{"compound": "Ca₂MgZn₃Pt₆O₁₈", "space_group": "P1̄", "method": "ML-r²SCAN+U shifted to the HSE06 gap", "Abbe number": 17}
{"compound": "SrMgSn₂F₈", "space_group": "P2/m", "method": "ML-r²SCAN shifted to the HSE06 gap + spin-orbit coupling", "Abbe number": 24}
{"compound": "FrPb(BF₄)Cl₂", "space_group": "P4̄m2", "method": "ML-r²SCAN shifted to the HSE06 gap + spin-orbit coupling", "Abbe number": 16}
{"compound": "Ti(CH₃)₄(CO)Cl₃", "space_group": "I4mm", "method": "ML-r²SCAN+rVV10 shifted to the HSE06 gap", "Abbe number": 44}
{"compound": "ordered AgI₀.₈Cl₀.₂", "space_group": "I4/mmm", "method": "ML-r²SCAN+rVV10 shifted to the HSE06 gap", "Abbe number": 13}
{"compound": "AlBiTeO₆", "space_group": "P3̄1c", "method": "ML-r²SCAN shifted to the HSE06 gap + spin-orbit coupling", "Abbe number": 18}
{"compound": "K2RbNaSe2O6", "space_group": "P-1", "method": "ML-r²SCAN shifted to the HSE06 gap", "Abbe number": 41}
{"compound": "Rb₂PuO₂F₄", "space_group": "C2/m", "method": "ML-r²SCAN shifted to the HSE06 gap", "Abbe number": 51}
{"compound": "Rb₄GaSe₅", "space_group": "I4", "method": "ML-r²SCAN+rVV10 shifted to the HSE06 gap", "Abbe number": 7}
{"compound": "BaPdNF7", "space_group": "P21/c", "method": "ML-r²SCAN+U shifted to the HSE06 gap", "Abbe number": 27}
{"compound": "Ba(H₂Se)(SeH)₂", "space_group": "Pmc2₁", "method": "ML-r²SCAN+rVV10 shifted to the HSE06 gap", "Abbe number": 19}
{"compound": "CsFeBF₆", "space_group": "C2", "method": "ML-r²SCAN+U shifted to the HSE06 gap", "Abbe number": 77}